1. TaScBa2Se6 (Fm-3m): ML-r2SCAN+rVV10 conduction-band effective mass 0.238 m₀
2. Pm-3n Nb3Sn(100)/P4/mmm K2PdCl4(001): ML-r2SCAN+rVV10 with HSE06 band edges (remark: this method failed a lab check) electron injection barrier 0.48 eV
3. O12H12CdI2Si6 (110) (P-1), from the bulk band edges: ML-r2SCAN+rVV10 ionisation energy 6.34 eV
4. OsTi3 (110) (Fm-3m): ML-DFT (r2SCAN) surface energy σ 2.10 J/m²
5. MnCo3O8 (P6_3mc): ML-r2SCAN+U+rVV10 K0 162 GPa
6. amorphous Mo49Zn31Sn20 oxide: ML-DFT (r2SCAN) (remark: a learned potential made the glass) dielectric constant κ (static) 13.3
7. Na3SbS3 (P2_13): ML-DFT (r2SCAN) ε(0) 10.7
8. Zr2SnC (P63/mmc): ML-PBEsol + SOC resistivity ρ at 300 K 16.2 μΩ-cm
9. Sr2AgZn7 (P-4m2): ML-r2SCAN+rVV10 shear modulus μ 16.5 GPa
10. BaAg3Al2 (C2/m): ML-DFT (r2SCAN) heat of formation -0.20 eV/atom
11. Y2ZnSi3 (Fddd): ML-DFT (r2SCAN) shear modulus μ 64 GPa
12. amorphous Si64Sc27Al9 oxynitride with 17% N: an ML model of a learned potential ρ 2.79 g/cm³